Estimates, from a fitted model

Columns: ML-estimated average volume per atom [Å³]; ML-estimated bulk modulus [gigapascals]; ML-estimated melting temperature [K]; ML-estimated heat of formation [eV/atom]
PbFeNdO4 | 13.92 113 1578 -2.31
TaPtGe | 15.66 207 1730 -0.51
H4Ge2As2O9 | 11.35 38.4 695 -1.42
Ba3LuY3O9 | 16.60 114 2320 -3.59
C5H9I4Hg2NO2 (space group #1) | 17.49 9.8 463 -0.26
NaTeSbH8O10 | 9.72 38.0 724 -1.26
TiCuSi0.95P0.05 | 13.81 148 1683 -0.55
Ba8Rb7Mn8Cu12O39 (space group #139) | 14.62 71 1433 -1.85
Cs5Nb5FeCl6O13 (space group #129) | 20.6 39.1 1109 -2.49
Li6YGa3O9 | 10.87 89 1611 -2.49
KZrGeF7 | 15.39 28.3 755 -3.26
Cs3TlCl6 | 34.7 12.4 734 -1.75
KBiTe2 | 36.3 28.4 1030 -0.61
AgFeSO4Cl | 14.64 47.2 908 -1.31
YbLuCoFeO6 | 10.92 172 1879 -2.68
Er3Co11B4 | 11.77 185 1721 -0.40
Ag3SbSe4 | 26.0 38.7 849 -0.15
EuAl5Co5Si2 | 14.10 137 1606 -0.55
TlH2C6Se4I4N2 | 23.7 11.0 542 0.17
CuH5C3SIAs3 (space group #14) | 16.53 14.2 550 0.05
SrNb2NiO7 | 12.38 123 1860 -2.72
Sc2BiB2Rh5 | 14.11 197 1846 -0.76
TbZnN5O10 (space group P21/c) | 13.23 36.4 647 -0.89
CsAuCl4 | 31.0 12.1 558 -1.09
DyCu3SCO7 | 12.98 59 1087 -1.63
RbMgAuS2 | 25.7 25.2 1143 -1.15
YLa3O | 27.9 55 1620 -1.31
Ce2Ga2I | 27.6 54 1588 -1.05
Tl3V5H8Se4O24 | 12.62 34.2 788 -1.46
Nd5Re3NiO16 | 12.52 154 1823 -2.78
Na2C2O3N10H8 | 10.04 17.5 448 -0.28
NaCa3TaO6 | 13.21 101 2136 -3.14